Estimates, from a fitted model

# ML-estimated Debye temperature [kelvins]; ML-estimated formation enthalpy [eV/atom]; ML-estimated melting point [kelvins]; ML-estimated Youngs modulus [GPa]; ML-estimated linear thermal expansion coefficient [10⁻⁶/K]
V6Mo6C 458 -0.20 2095 253 6.9
Cd₂Sn₂As₃Ge 221 -0.10 797 61 9
Eu₃Ge₂As₄ 228 -0.94 1368 73 13
SmPPt3 217 -1.05 1723 155 10
Ni₅PZn 408 -0.36 1398 207 13
Co3Al2NiO 452 -0.80 1491 210 12
Pm-3m SrNi3N 289 -0.33 1439 136 13
Pb₃Cu₂S₈ 201 -0.31 887 44.0 14
LaAg₀.₀₃₂Cu₀.₃₆₈Te₂ 213 -1.39 1516 68 14
ZnFe2P2 430 -0.48 1382 166 13
AlCoS₅ 417 -0.67 1103 102 12
LuN₀.₀₆In₀.₉₄Cu₄ 298 -0.30 1270 147 15
Co₆Cr₆Ta 473 -0.04 1635 282 10
LaAl₁₃ 439 -0.16 1117 108 17
SbAsNi 298 -0.27 1103 133 11
Li₃HoBrClO₂ 336 -2.63 1321 75 23
Y5Fe2As2 290 -0.79 1530 105 12
Ti₂.₃₅Ni₂Sn₀.₆₅ 365 -0.46 1567 171 11
HfI₂ 148 -0.90 1246 42.4 19
ZrRhBi₃ 149 -0.42 1088 65 13
Hf3Ga2PdN 300 -0.99 1849 217 9
HoRh₃C 344 -0.58 1832 197 9
Gd₂Zr₂SiO₉ 487 -3.71 2175 191 6.6
LaInSeSO 238 -2.08 1504 80 12
CeGe2Mo2C 354 -0.47 1896 214 9
PrRe2Co3 260 -0.08 1673 161 9
P4/mmm BRuAl5 498 -0.33 1384 173 12
CaP₁₂Ir₀.₁Os₃.₉ 512 -0.60 1788 246 7.1
MoIr₂Si₂ 298 -0.51 1906 249 8
LaAl₁₂Os₄ (Im-3, cubic) 393 -0.51 1850 200 10
SeNi₂Al (Fm-3m, cubic) 267 -0.54 1324 101 15
Ni₂Sr₂O₇ 355 -1.77 1440 88 12